{"compound": "La6Co5Ru", "space_group": "Immm", "method": "ML-DFT (r2SCAN)", "bulk modulus [GPa]": 57}
{"compound": "crystalline V3Ag–a-HfO2 interface", "method": "ML-DFT (r2SCAN)", "remark": "a learned potential made the glass", "work of adhesion Wad for rigid separation [J/m^2]": 2.96}
{"compound": "C14H17NO2Mo3", "space_group": "P-1", "method": "ML-r2SCAN+rVV10", "estimated band gap Eg [eV]": 2.28}
{"compound": "ScTlGa2S6", "space_group": "P3_1, trigonal", "system": "(10-11) surface", "method": "ML-DFT (r2SCAN)", "surface energy σ [J/m^2]": 0.39}
{"compound": "a-La0.88Zr0.12O1.56", "method": "ML-DFT (r2SCAN)", "remark": "a learned potential made the glass", "static k value": 26.7}
{"compound": "a-Zn0.51Si0.32W0.1Ge0.07O1.59", "method": "ML-DFT (r2SCAN)", "remark": "a learned potential made the glass", "static k value": 8.8}
{"compound": "crystalline Pt3Al–a-ZrO2 interface, with 4.5 interfacial O atoms per nm²", "method": "ML-DFT (r2SCAN)", "remark": "a learned potential made the glass; this method failed a lab check", "Φm,eff [eV]": 5.44}
{"compound": "L12 NbIr3(110) on a trigonal HfS2(0001) substrate", "method": "ML-r2SCAN+rVV10 with HSE06 band edges", "remark": "this method failed a lab check", "electron injection barrier [eV]": 0.26}
{"compound": "Ba3Sc2O5S", "space_group": "P4/mmm", "system": "O migration by the vacancy mechanism, charge: -2, path: the easiest", "method": "ML-HSE06 on a learned potential's paths", "Em [eV]": 0.58}
{"compound": "cubic CaS(100)/trigonal SiO2(01-11) heterojunction", "method": "ML-r2SCAN+rVV10 with HSE06 band edges", "VBM of CaS relative to SiO2 [eV]": 2.57}
{"compound": "Na2SeOF4", "space_group": "Cmcm, orthorhombic", "method": "ML-DFT (r2SCAN)", "effective mass of holes [m_e]": 13.4}
{"compound": "BaBe2As2", "space_group": "I4/mcm, tetragonal", "method": "ML-r2SCAN+rVV10", "CBM effective mass [m_e]": 0.40}